These calculated values have been blurred a little, so none is exact

## w-AlN, Ge_Al–Ti_Al center
approximate HSE06 hybrid DFT results
transition level above valence band (+2/+1): 3.03 eV